Machine-learning estimates, not calculations

formula  method  work of separation [J/m^2]
Pmc21 AlGaN2(010) [wurtzite (10-10)] on C2/c BiVO4(11-1)  ML-estimated r²SCAN+rVV10  1.07
tetragonal Pb2ZrTiO6(110) [perovskite (100)]/tetragonal ThOS(001)  ML-estimated r²SCAN+rVV10  0.98